Estimated by a model fitted to DFT

Compound  Theory  Interfacial work of separation [J m-2]
I4/mmm NbGa3(112) on Pm-3m VIr3(110)  estimated r²SCAN+rVV10  4.4
Fm-3m NaCl(110) on R-3m CaCN2(11-20)  estimated r²SCAN+rVV10  0.4